Approximate values: calculated results with some random noise added.

For diffusion of the Mn_Ru-V_Ru complex in hcp Ru, we find the approximate r²SCAN highest TS energy among impurity hops to be 0.38 eV.
For Zn_Sn-Nb_Sn in rutile SnO₂, the E_b (Nb_Sn⁺ + Zn_Sn²⁻ → (Nb_Sn–Zn_Sn)⁻, positive if bound) expected from approximate r²SCAN is 1.77 eV.
The short answer is that the approximate HSE06 E_b (neutral pair from neutral constituents, positive if bound) for Ga_Si-C_Si in c-Si is about 0.64 eV.
Within the approximate r²SCAN approximation, the minimum energy found with respect to the nearest pair for charge -2 and defect–defect distance 4.16 Å for N on O's site next to Sc on Hf's site in HfO2 (Pca21) takes the value about -0.05 eV.
For diffusion of the Al_Zn-V_Zn complex in zinc-blende ZnSe (singly negative), the highest TS energy among impurity hops at the approximate r²SCAN level of theory is about 1.60 eV.
In approximate HSE06, the E_b (neutral pair from neutral constituents, positive if bound) associated with Sn_In-Hf_In in bixbyite In₂O₃ is -0.22 eV.
When a Ti₃Ga/InP(110) Schottky junction (remark: this method failed its lab check) is treated with approximate r2SCAN with HSE06 band edges, the Schottky barrier height for holes is 0.9 eV.
The approximate r²SCAN data give the unrelaxed W_sep for an Ag₃In gate on amorphous HfSiO₄ (remark: a learned potential made the glass) as 0.41 J/m².
As for the Cd(101̄0)–monolayer ZrSe₂ interface, the unrelaxed work of adhesion with approximate r2SCAN+rVV10 comes out at about 0.0 J/m².
Entry for N_O-Al_Ge in rutile GeO₂ (P4₂/mnm): approximate HSE06 E_b (neutral pair from neutral constituents, positive if bound) = -0.1 eV.
Result for V_In-Cd_In in zinc-blende InP (remark: Cd_In–v_In(0) can rearrange into a lower defect; the host may rearrange around Cd_In–v_In(0); Cd_In–v_In can rearrange into a lower defect; v_In(0) can rearrange into a lower defect; the host may rearrange around v_In(0); v_In can rearrange into a lower defect), approximate HSE06 level, E_b (neutral pair from neutral constituents, positive if bound): about 2.32 eV.
